Surrogate-model predictions

ML-estimated HSE06 predicts that Al on Zn's site next to Si on O's site in wurtzite ZnO (remark: shallow levels aren't counted) has a E(+5/+3) − E_VBM of 0.19 eV.
ML-estimated HSE06 predicts that a nearest-neighbor pair of Sr on the Ga site and O on the As site in ZB GaAs (remark: shallow levels aren't counted) has a transition level above valence band (0/-2) of 1.26 eV.